ML estimates for materials that may not exist:

With ML-r2SCAN meta-GGA, we obtain for a neutral O-site vacancy in SrZr₂Zn₂O₉ (Pnma) (O-rich) a defect formation energy of -0.09 eV.
Calculations on Ca₂PaN₃ (131) (C2/m) with ML-r2SCAN meta-GGA yield a surface energy of 0.87 J/m2.